formula	functional	remark	electron injection barrier [eV]
tetragonal WSi2(001) contact on rhombohedral InGaZnO4(11-20)	ML-r2SCAN+rVV10 with HSE06 band edges	this method failed a lab check	-0.13